Estimates only: a machine-learned model predicted what each named method would give, and no value below is a calculation or measurement. Some random noise has been added.

The ML-HSE06 number for the interstitial trapping energy of the complex formed when Ti at an interstitial site joins a dopant-vacancy complex of composition In3V in Si (Fd-3m) (remark: all defects neutral) is 1.1 eV.
Turning to the Zn-on-Si substitution with the Pt-on-Si substitution as its nearest neighbour in SiGe, ordered as zinc blende (the real alloy is random) (remark: all defects neutral), the ML-HSE06 pair binding energy amounts to 0.5 eV.
The ML-HSE06 functional places the interstitial detachment energy (cost of moving the added interstitial far from the cluster, all species neutral) for an extra N atom between lattice sites added to a vacancy decorated with one Te on adjacent substitutional sites in silicon at about 4.3 eV.
Here the capture energy (drop in energy on adding one neutral interstitial to the neutral cluster) for the vanadium interstitial attached to a monovacancy with one N substituted in its first shell in silicon is given by ML-HSE06 as 3.3 eV.
The entry for an extra Zn atom between lattice sites bound to a vacant site bordered by two Si in substitutional positions in germanium (remark: all defects neutral) records the ML-HSE06 interstitial-to-cluster binding energy as 4.8 eV.
ML-HSE06 predicts the neutral complex binding energy for a single Sb atom replacing Si in the first coordination shell of the As-on-Si substitution in silicon to be 0.1 eV.
For In substituting for Si and an extra Sc atom between lattice sites side by side in SiGe, ordered as zinc blende (the real alloy is random), ML-HSE06 gives the pair stabilization energy (energy saved by combining two neutral defects into a neutral complex) as 1.42 eV.
Property: pair dissociation energy (energy needed to split the neutral pair into isolated neutral defects); system: Au at a site normally held by Si immediately neighbouring one F atom in place of a host Si atom in Si; ML-HSE06 value: about 2.0 eV.
The short answer is that the ML-HSE06 pairing energy (isolated neutral defects minus neutral pair, positive if bound) for Co at an interstitial site directly beside substitutional Mn on the Si site in SiGe is 2.0 eV.
The predicted capture energy (drop in energy on adding one neutral interstitial to the neutral cluster) for the Al_i defect trapped by the vacancy-centred Sb3V cluster in silicon, using ML-HSE06, is about 3.8 eV.
In the case of the first-neighbour pair formed by Mo occupying one Si site and Ru on a host lattice site in Si (Fd-3m), the pair dissociation energy (energy needed to split the neutral pair into isolated neutral defects) from ML-HSE06 is 1.0 eV.
Note that the ML-HSE06 binding energy for H at a site normally held by Si and interstitial S in adjacent positions in the SiGe (F-43m) lattice (remark: all defects neutral) is 3.0 eV.
If ML-HSE06 is used for a monovacancy with two S and one Te substituted in its first shell in germanium, the resulting total binding energy (energy released on assembling the neutral cluster from isolated neutral defects) is 7.0 eV.
Turning to one Zr atom in place of a host Si atom adjacent to interstitial N in Si, the ML-HSE06 neutral-pair binding energy amounts to 2.6 eV.
With ML-HSE06, the binding energy (neutral pair relative to its separate neutral parts, positive if bound) for one C atom in an interstitial position and the Ni_i defect in adjacent positions in the silicon lattice is 1.54 eV.
This section concerns a complex of the Ca-on-Ge substitution and Fe at an interstitial site at nearest-neighbour separation in germanium (remark: all defects neutral), whose binding energy in ML-HSE06 is 1.8 eV.
The table lists the ML-HSE06 neutral complex binding energy for substitutional Al on the Si site with the Y-on-Si substitution as its nearest neighbour in SiGe, ordered as zinc blende (the real alloy is random) as 0.5 eV.
Q: What is the ML-HSE06 binding energy (drop in energy from two distant neutral defects to one neutral pair) for interstitial Cr immediately neighbouring In occupying one Si site in SiGe, ordered as zinc blende (the real alloy is random)? A: about 1.35 eV.
